At the ML-DFT-r2SCAN level, rhombohedral Ir2YBa4NaO12 [R-3m, rhombohedral] shows a me* of 1.83 m_e. According to ML-r2SCAN, without spin-orbit coupling, over all directions, hexagonal In4Ce2BaO12 [P6_3/m, hexagonal] has a me* of 26.8 m_e. At the ML-HSE06 with spin-orbit coupling where it matters, over all directions level, cubic IrCd2O4 [Fd-3m, cubic] shows a me* of 2.8 m_e. At the ML-r2SCAN+U level, AlAsSb2O7 [C2] shows a me* of 0.99 m_e. At the ML-DFT-r2SCAN level, cubic AgPa8Cs7O24 [Pm-3m, cubic] shows a me* of 16.1 m_e. At the ML-DFT-r2SCAN level, RbSb3O4Br2 [Amm2] shows a me* of 0.55 m_e. According to ML-DFT-r2SCAN, tetragonal Al2AsS4 [P4/nnc, tetragonal] has a me* of 2.49 m_e. According to ML-r2SCAN+rVV10, trigonal TiDySbO6 [P312, trigonal] has a me* of 1.16 m_e. At the ML-DFT-r2SCAN level, Mg8MnIn7F40 [C2] shows a me* of 13.5 m_e. According to ML-DFT-r2SCAN, monoclinic TiLi16KAsCO14 [P2_1, monoclinic] has a me* of 5.5 m_e. At the ML-DFT-r2SCAN level, tetragonal Zn2CaSrF8 [I-4, tetragonal] shows a me* of 0.57 m_e. According to ML-r2SCAN+rVV10, monoclinic C10H8AgClN2 [C2/c, monoclinic] has a me* of 4.8 m_e. According to ML-r2SCAN+rVV10, monoclinic B28H20Cl6N4 [C2/c, monoclinic] has a me* of 4.0 m_e. According to ML-DFT-r2SCAN, rhombohedral ordered LuI0.5Br2.5 [R3m, rhombohedral] has a me* of 1.23 m_e. At the ML-DFT-r2SCAN level, cubic Cu2LiIO6 [Fm-3m, cubic] shows a me* of 1.44 m_e. According to ML-DFT-r2SCAN, triclinic BaYRbO3 [P-1, triclinic] has a me* of 0.57 m_e.